Calculated results with some random noise added

α-quartz SiO2 (P3221), C_Si substitution next to gallium replacing a silicon atom | approximate HSE06 | energy of the 0/-1 transition below the conduction band bottom 5.6 eV
h-BN (P63/mmc), B_N-Be_B complex | approximate HSE06 (remark: B_N–Be_B(+1) may not be converged; B_N(+1) may not be converged) | pair binding energy (B_N(+1) + Be_B(0) → B_N–Be_B(+1)) 3.48 eV
quartz-type GeO2, substitutional Hf on the Ge site with Al at a site normally held by Ge as its nearest neighbour | approximate HSE06 | thermodynamic 0/-1 level above the valence band 2.13 eV
bulk 2H-MoS2, complex of P occupying one S site and a single F atom replacing S at nearest-neighbour separation | approximate HSE06 | fixed-charge binding energy for F_S(0) + P_S(-1) → F_S–P_S(-1) -0.15 eV
β-Si3N4 (P63/m), nearest-neighbor pair of a vacancy on the N site and C substituting for N | approximate HSE06 | binding energy (positive if they attract) (C_N(-1) + v_N(+1) → C_N–v_N(0)) 1.28 eV
polar orthorhombic HfO2, Zr on Hf's site next to a vacancy of Hf | approximate HSE06 (remark: Zr_Hf–v_Hf can rearrange into a lower defect; v_Hf can rearrange into a lower defect) | binding energy of the pair in charge state -2 -0.13 eV
wurtzite BeO, interstitially diffusing In in the +1 charge state | approximate r2SCAN | migration barrier (in all three dimensions) 2.1 eV
silicon, nearest-neighbor pair of N in place of one Si atom and Ga at a Si site | approximate HSE06 | pair binding energy for a Fermi level at the valence band's top 0.99 eV
hexagonal La2O3 (P-3m1), Sr at a site normally held by La adjacent to one Hf atom in place of a host La atom | approximate HSE06 | 0/-1 thermodynamic level (from VBM) 4.41 eV
sapphire (Al2O3), Hf at an Al site | approximate HSE06 | thermodynamic charge transition level (+1/0) from the valence band 6.35 eV
c-In2O3, Mo substituting for In and Sn substituting for In on neighbouring sites | approximate HSE06 | binding energy (positive if they attract) (between neutral defects) -0.1 eV
HfZrO4 (Pc), single Ta atom replacing Hf as a nearest neighbour of the Mg-on-Hf substitution, an ordered alloy | approximate HSE06 | binding energy (positive if they attract) (Mg_Hf(-2) + Ta_Hf(0) → Mg_Hf–Ta_Hf(-2)) 0.05 eV
wurtzite GaN, single Sn atom replacing Ga directly beside substitutional S on the N site | approximate HSE06 (remark: at or just beyond a band edge in HSE06) | +1/0 charge-state transition energy above the VBM 3.32 eV
rock-salt MgO, first-neighbour pair formed by a vacancy left by a missing O atom and the O monovacancy | approximate HSE06 | complex binding energy, v_O(0) + v_O(0) → v_O–v_O(0) 0.33 eV
zinc-blende ZnTe, Li_Zn + V_Zn complex in the -3 charge state | approximate r2SCAN (remark: The guest and the vacancy have formal charges of one sign, so they may repel, and be kept together only by the definition) | activation energy for migration (in all three dimensions) 1.24 eV
cubic Y2O3 (Ia-3), silicon substituting for yttrium paired with silicon at an yttrium site | approximate HSE06 (remark: the host may rearrange around Si_Y–Si_Y(+4)) | equilibrium binding energy at the host's own trapped hole's level -0.11 eV
zinc-blende InP, H_int(+1) | approximate HSE06 | migration barrier (in all three dimensions) 1.42 eV
monoclinic ZrO2, Ca substituting for Zr adjacent to one H atom in an interstitial position | approximate HSE06 (remark: the host may rearrange around Ca_Zr(0)) | charge-neutral pair binding energy 3.48 eV
zircon, ZrSiO4, nearest-neighbor pair of interstitial H and P in place of one Si atom | approximate HSE06 | binding energy (positive if they attract) (Fermi level at the valence band's top) -0.64 eV
β-Ga2O3, nearest-neighbour configuration of the V_Ga defect and the Zn_Ga substitutional defect | approximate HSE06 (remark: Zn_Ga–v_Ga(-4) may not be converged; Zn_Ga–v_Ga can rearrange into a lower defect; v_Ga can rearrange into a lower defect) | energy released by the reaction Zn_Ga(-1) + v_Ga(-3) → Zn_Ga–v_Ga(-4) -1.14 eV
ZnSe (F-43m), nitrogen hopping via vacancies, zinc-blende, on Se's site, paired with a vacancy of Se, charge -1 | approximate HSE06 | hopping barrier for long-range diffusion (in all three dimensions) 3.22 eV
orthorhombic YF3, +1 state of Cu in interstitial configuration | approximate r2SCAN | migration barrier (along [0 1 0]) 0.88 eV
4H-SiC, nearest-neighbour configuration of a single Sc atom replacing Si and P substituting for Si | approximate HSE06 | binding energy (positive if they attract) (P_Si(+1) + Sc_Si(0) → P_Si–Sc_Si(+1)) 0.58 eV
InGaZnO4 (P2/m), Ga on Zn's site next to Hf on In's site, an ordered alloy | approximate HSE06 | stabilization energy of the pair in Ga_Zn(+1) + Hf_In(+1) → Ga_Zn–Hf_In(+2) 0.21 eV
Ge (Fd-3m), interstitial Hf atom, q = +2, diamond-cubic, unpaired electrons: 2 | approximate r2SCAN | migration barrier (in all three dimensions) 1.43 eV
wurtzite ZnO, Li on the Zn sublattice with a vacancy left by a missing O atom as its nearest neighbour | approximate HSE06 (remark: Li_Zn probably holds its hole too weakly here) | Fermi-level-dependent binding energy at mid-gap 1.34 eV
bixbyite Sc2O3, vacant Sc site beside a missing O atom | approximate HSE06 | transition level above valence band (-1/-2) 4.28 eV
zinc-blende GaAs, nearest-neighbour pair of Si occupying one As site and a single Ga atom replacing As | approximate HSE06 | depth of the -2/-3 level below the CBM 0.38 eV
zinc-blende AlAs, substitutional Si on the Al site and a single Si atom replacing Al on neighbouring sites | approximate HSE06 | binding energy evaluated at the valence band's top -0.39 eV
rhombohedral LiTaO3, Hf interstitial carrying total charge +4 | approximate r2SCAN | kinetic barrier to long-range diffusion (within the (0 0 1) plane) 4.61 eV
2H-WSe2 (P63/mmc), first-neighbour pair formed by the Se monovacancy and the Cl-on-Se substitution | approximate HSE06 | energy of the +1/0 transition above the valence band top 0.77 eV
wurtzite AlN (P63mc), C_N-V_Al pair | approximate HSE06 (remark: C_N–v_Al(+3) can rearrange into a lower defect; C_N–v_Al(+3) may not be converged; C_N–v_Al can rearrange into a lower defect; v_Al can rearrange into a lower defect) | binding energy associated with C_N(+1) + v_Al(+1) + h⁺ → C_N–v_Al(+3) 6.38 eV